Rough figures, taken from calculations and perturbed at random.

In the approximate HSE description of the H(i)-S(Ge) complex in alpha-Ge (remark: at or just beyond a band edge in HSE06), the (1-/1+) CTL above the VBM is about 0.72 eV.
We report the approximate r²SCAN (0/2+) CTL above the VBM for the H(i)-F(S) complex in 2H-MoS2 as about -0.3 eV.
The approximate HSE value of the (1-/0) CTL above the VBM for Sc(Si) in 4H-SiC (P63mc) is 0.46 eV.
The approximate HSE number for the (2-/1-) CTL above the VBM of the v(Mo)-F(S) complex in molybdenite (MoS2) (P63/mmc) is 1.16 eV.
Going by approximate HSE, the (2-/1-) CTL above the VBM for a complex of a vanadium-on-silicon substitution and a boron-on-silicon substitution in 4H-SiC (P63mc) should be about 1.9 eV.
Approximate HSE puts the (5+/7+) CTL above the VBM for the F(O)-C(O) complex in baddeleyite (ZrO2) (remark: C_O–F_O(+7) may not be converged) at about 2.1 eV.
The approximate HSE data give the (3-/1-) CTL above the VBM for Ta on Hf's site next to Y on Zr's site in HfZrO4 (Pc, an ordered alloy) (remark: some electrons of Ta_Hf–Y_Zr(-3) may be the host's own) as about 5.47 eV.
Density functional theory with approximate HSE puts the (1+/2+) CTL above the VBM for the H(i)-Mg(Hf) complex in polar orthorhombic HfO2 (Pca21) (remark: the host may rearrange around Mg_Hf–H_i(+2); a lower state of Mg_Hf–H_i(+2) may be missing; the host may rearrange around Mg_Hf–H_i(+1)) at 0.40 eV.
Estimated (2-/1-) CTL above the VBM for the v(Si)-Zr(Si) complex in quartz (SiO2) (P3221) (remark: Zr_Si–v_Si(-2) can rearrange into a lower defect; Zr_Si–v_Si(-2) may not be converged; Zr_Si–v_Si can rearrange into a lower defect) (approximate r²SCAN): 4.90 eV.
